Values estimated by a neural network.

crystal & space group & system & functional & remark & result \\
\hline
AuCr₃Nb₁₆S₁₆ & P3m1 & - & ML-r2SCAN meta-GGA & - & shear modulus of elasticity 64 GPa \\
melt-quenched amorphous La₀.₄₃Si₀.₃₆Ti₀.₂₁O₀.₉₄₉N₀.₅₅₇ & - & - & an ML model of a learned potential & - & ρ_mass 4.8 g/cc \\
ZnTiSb2O6 & Pm & - & ML-r2SCAN meta-GGA & - & estimated band-gap energy 2.8 eV \\
Cu₁₆Ge₇La₆ & Pbam & - & ML-r2SCAN meta-GGA & - & bulk modulus B 98 GPa \\
Ag₂CsP₂Rb₃ & Pm & - & ML-r2SCAN+rVV10 & - & hole effective mass m_h* 3 m0 \\
BMo & Cmmm & (010) surface & ML-r2SCAN meta-GGA & - & surface energy 2.7 J/m^2 \\
Zn0.5625Cd0.4375Se/In0.5625Ga0.4375As0.5Sb0.5 on In0.25Al0.75Sb(110) & - & - & ML-HSE06 + SOC & this method failed a lab check & valence band offset of Zn₀.₅₆₂₅Cd₀.₄₃₇₅Se with respect to In₀.₅₆₂₅Ga₀.₄₃₇₅As₀.₅Sb₀.₅ -1.0 eV \\
Ni₆Pr₁₂Sb & Im3̄ & - & ML-r2SCAN+rVV10 & - & ΔH_f -0.3 eV per atom \\
hexagonal Ta₂GaC(0001) on orthorhombic GeAsSe(001), coincidence cell 2 & - & - & ML-r2SCAN+rVV10 with HSE06 band edges & this method failed a lab check & Schottky barrier Φ_n 1.3 eV \\
amorphous Mg27Ge20P13Te40 & - & - & ML-r2SCAN with HSE06's shift & a learned potential made the glass; this method failed a lab check & estimated Tauc gap 1.2 eV \\
melt-quenched amorphous In₂₇Ge₂₂Sb₂₀Se₃₁ (at.%) & - & - & ML-r2SCAN+rVV10 & a learned potential made the glass & mass density ρ_m 5.7 g/cc \\
KPuO2(CO3) & P63/mmc & - & ML-r2SCAN and HSE06 & - & static relative permittivity 7 \\
1L WSe₂ supported on Sb(011̄2) & - & - & ML-r2SCAN+rVV10 with HSE06 band edges & this method failed a lab check & Schottky barrier Φ_n 0.8 eV \\
film of ErBi on Si(110) & - & - & ML-r2SCAN meta-GGA & - & specific interfacial energy 0.9 J/m^2 \\
BL NbNi₂Te₃ & - & - & ML-r2SCAN+rVV10 & this method failed a lab check & work of adhesion 0.36 J/m^2 \\
1L WS₂ supported on Mo(110) & - & - & ML-r2SCAN+rVV10 with HSE06 band edges & this method failed a lab check & Schottky barrier Φ_n 0.8 eV \\
Ga6S11 & P21/c & - & ML-r2SCAN meta-GGA & - & optical dielectric constant 5.2 \\
film of ScGa₂ on AlN(0001̄) & - & - & ML-r2SCAN with HSE06 band edges & this method failed a lab check & Schottky barrier Φ_n 2.0 eV \\
Cu(001) on SnO2(101) (rutile structure) & - & - & ML-r2SCAN+rVV10 with HSE06 band edges & - & Schottky barrier Φ_n 0.0 eV \\
Ce₆H₈O₆U & P1̄ & - & ML-r2SCAN meta-GGA & - & bulk modulus B 88 GPa \\
melt-quenched amorphous Si₀.₆₂Al₀.₃₈O₁.₃₃₉N₀.₃₁₄ & - & - & ML-HSE06 hybrid DFT & a learned potential made the glass & estimated gap with tail states 4.8 eV \\
AsF₇Mn & P1̄ & (011) surface, from the bulk band edges & ML-HSE06 hybrid DFT & - & ionisation energy 9.6 eV \\
F₈Os₂Sr & Immm & - & ML-r2SCAN+U and HSE06 & - & static relative permittivity 7 \\
Co₄La & I4/mmm & - & ML-r2SCAN meta-GGA & - & shear modulus of elasticity 35 GPa \\